# Learned estimates of DFT results (not first-principles results)

1. Zn(10-10) contact to 1L-WSSe (S side down): ML-r²SCAN+rVV10 work of adhesion W_adh for rigid separation 0.4 J/m^2
2. Ir(110) contact to 1L-HfSe2: ML-r²SCAN+rVV10 work of adhesion W_adh for rigid separation 1.6 J/m^2
3. monolayer GaSe on PtTe: ML-r²SCAN+rVV10 work of adhesion W_adh for rigid separation 0.3 J/m^2
4. monolayer ZrS2 on CoSi2(111): ML-r²SCAN+rVV10 work of adhesion W_adh for rigid separation 0.6 J/m^2
5. Cu(110) contact to 1L-SnS: ML-r²SCAN+rVV10 work of adhesion W_adh for rigid separation 1.4 J/m^2
6. As(01-12) contact to 1L-SnSe2: ML-r²SCAN+rVV10 work of adhesion W_adh for rigid separation 0.4 J/m^2
7. Os(0001) contact to 1L-HfS2: ML-r²SCAN+rVV10 work of adhesion W_adh for rigid separation 1.4 J/m^2
8. monolayer ZrSe2 on Re(0001): ML-r²SCAN+rVV10 work of adhesion W_adh for rigid separation 1.5 J/m^2
9. Al(111) contact to 1L-SnSe2: ML-r²SCAN+rVV10 work of adhesion W_adh for rigid separation 4.9 J/m^2
10. V(110) contact to 1L-WSSe (Se side down): ML-r²SCAN+rVV10 work of adhesion W_adh for rigid separation 1.5 J/m^2
11. monolayer BiOCl on RhTe2: ML-r²SCAN+rVV10 work of adhesion W_adh for rigid separation 0.2 J/m^2
12. monolayer HfS2 on Zn(10-10): ML-r²SCAN+rVV10 work of adhesion W_adh for rigid separation 0.4 J/m^2